- Ga6In4Ba4B3 (P-6m2): ML-r2SCAN plasma frequency 2.95 eV
- CoYGe3 (Cmmm): ML-r2SCAN plasma frequency 3.51 eV
- Ba2Zn4GePd6Au15 (P-4m2): ML-r2SCAN plasma frequency 3.95 eV
- Rh2CaSb2 (C2/m): ML-r2SCAN plasma frequency 3.88 eV
- ordered CaPt2In0.5Al1.5 (P-4m2): ML-r2SCAN plasma frequency 4.72 eV
- Ta4Nb9V6Ge15W6 (F-43m): ML-r2SCAN plasma frequency 2.05 eV
- ScAl2Tc6Pt9 (P-1): ML-r2SCAN plasma frequency 2.76 eV
- Ca6MgNi (R-3m): ML-r2SCAN plasma frequency 3.12 eV
- Al3AgZr2 (R-3m): ML-r2SCAN plasma frequency 3.32 eV
- Nb2Ba2O5N (Cmcm): ML-r2SCAN plasma frequency 2.94 eV
- Ga8PtSc2 (P4/mmm): ML-r2SCAN plasma frequency 5.28 eV
- BiPd9Nb2 (Cm): ML-r2SCAN plasma frequency 2.57 eV
- Sr4GaP (P4/mmm): ML-r2SCAN plasma frequency 1.56 eV
- Sn3Ni2RhScLa2 (Amm2): ML-r2SCAN plasma frequency 2.58 eV
- Ca2Hf2NiSb2RhPb (P4/nmm): ML-r2SCAN plasma frequency 2.79 eV
- ZrVAl6 (P4/mmm): ML-r2SCAN plasma frequency 2.74 eV